Estimated by a model fitted to DFT

Within ML-predicted r2SCAN+rVV10, tetragonal Ir3Si(001)/hexagonal Pt2Si3(10-10) is found to have a W_sep of 4.07 J/m2.
Within ML-predicted r2SCAN+rVV10, orthorhombic Nb3B4(101)/CsCl-type TbMg(110) is found to have a W_sep of 3.08 J/m2.
Within ML-predicted r2SCAN+rVV10, orthorhombic Pd3B(001)/TiSi2(021) (Cmcm) is found to have a W_sep of 3.32 J/m2.
Within ML-predicted r2SCAN+rVV10, Pnma PdGe(101) on P63/mmc Lu(10-10) is found to have a W_sep of 3.31 J/m2.